Estimated by a model fitted to DFT

- tetragonal SnO (P4/nmm), interstitial Pd diffusion, +2 charge state: ML-estimated hybrid DFT (HSE06) migration barrier 0.94 eV
- corundum Al2O3 (R-3c), interstitial Lu diffusion, +3 charge state: ML-DFT (r2SCAN) migration barrier 4.15 eV
- GaSb (F-43m), Sn migration by the interstitial mechanism, zinc-blende, charge +1: ML-estimated DFT (r2SCAN) migration barrier 0.94 eV
- bixbyite Sc2O3 (Ia-3), interstitial Mn diffusion, +2 charge state: surrogate hybrid DFT (HSE06) migration barrier 1.1 eV
- GeO2 (P42/mnm), N migration by the interstitial mechanism, rutile, charge +3: estimated DFT (r2SCAN) migration barrier 1.27 eV
- rutile TiO2 (P4_2/mnm), interstitial Mo diffusion, +6 charge state: surrogate DFT (r2SCAN) migration barrier 1.3 eV
- rock-salt MgO (Fm-3m), migration of the Nb_Mg–V_Mg pair, neutral: ML-estimated DFT (r2SCAN) migration barrier 3.24 eV
- monoclinic ZrO2 (P2_1/c), interstitial Co diffusion, neutral: ML-hybrid DFT (HSE06) migration barrier 1.88 eV
- cuprite Cu2O (Pn-3m), interstitial S diffusion, neutral: estimated DFT (r2SCAN) migration barrier 0.5 eV
- In2O3 (Ia-3), Ta migration by the interstitial mechanism, bixbyite, charge +3: ML-hybrid DFT (HSE06) migration barrier 1.87 eV
- zircon-type ZrSiO4 (I4_1/amd), interstitial Pt diffusion, +1 charge state: surrogate hybrid DFT (HSE06) migration barrier 0.67 eV
- SiC (P63mc), La migration by the vacancy mechanism, 4H, on Si's site, paired with a vacancy of Si, charge -2: ML-hybrid DFT (HSE06) migration barrier 3.79 eV